crystal & theory & remark & electron barrier [eV] \\
\hline
orthorhombic PtSi(011) contact to cubic Ge(110) & ML-r²SCAN+rVV10 with HSE06 band edges & this method failed a lab check & 0.74 \\
orthorhombic ZrSi(111) contact to monoclinic Bi2Se3O10(11-1) & ML-r²SCAN+rVV10 with HSE06 band edges & this method failed a lab check & 1.19 \\
cubic CoGa(110) contact to hexagonal CaIn2P2(10-10), fit 2 & ML-r²SCAN+rVV10 with HSE06 band edges & this method failed a lab check & 1.44 \\
tetragonal NbP(001) contact to triclinic Nb2Se9(001) & ML-r²SCAN+rVV10 with HSE06 band edges & this method failed a lab check & 0.63 \\